Estimates for ideal, clean interfaces

Compound	Theory	Work of separation [J/m²]
Mo3Te4 (10-11) deposited on Pb (100)	ML-predicted r2SCAN+rVV10	0.7
Fm-3m ZrB12(100) on Fm-3m NdSe(100)	ML-predicted r2SCAN+rVV10	2.1
Na2S (110) deposited on GaSe (0001) (P63/mmc)	ML-predicted r2SCAN+rVV10	0.3
Fd-3m YPt2(110) on P42/mnm RuO2(100)	ML-predicted r2SCAN+rVV10	3